K2NbCuSnRuO8 (P4_2nm); ML-r2SCAN+U; electron mass (in the ab plane): 5.8 m_e
Ta2OsAu (P4/mmm); ML-r²SCAN; interband ε2 (2 eV): 23.8
CuAu6Zn (P4/mmm); ML-r²SCAN; permittivity at 633 nm (ε2): 3.8
CdNiSc4O8 (R3m); ML-r2SCAN+U; Curie Weiss temperature: -9 K
Pd3La (Pmmn); ML-r²SCAN; states at Fermi level: 0.294 per eV per atom
GeSbPd2Pt3 (R3m); ML-r²SCAN; lowest plasmon: 16.7 eV
ScAuTe2 (Cm); ML-r²SCAN; interband ε2 (0.5 eV): 3.17
La6Ti10Ga12Cu3As9Rh14 (Cmmm); ML-r²SCAN; elastic constant (C33): 213 GPa
Ca6Mg2Ga18Rh11Au3 (P4mm); ML-r²SCAN; unscreened plasma energy of free electrons: 3.81 eV
Pt2TiS6 (C2/m); ML-r2SCAN+rVV10; estimated gap slope with log volume: 2.89 eV
Sc3Pd7Si4 (C2/m); ML-r²SCAN; reflectance (633 nm): 53.6 %
ZrNi2As2 (P-3m1); ML-r²SCAN; interband ε2 (2 eV): 15.0
AgRhCu4 (F-43m); ML-r²SCAN; estimated band gap with spin-orbit coupling: 0.00 eV
VCo5Ni24Bi3Ru15 (C2/c); ML-r²SCAN; interband ε2 (1.25 eV): 54.9
NbCr2GaAsO10 (P-1); ML-r2SCAN+U; gap slope with pressure: 0 meV/GPa
MnTi4(PO4)6 (R-3), at 300 K; ML-r2SCAN+U; lattice thermal conductivity: 1.87 W/(m K)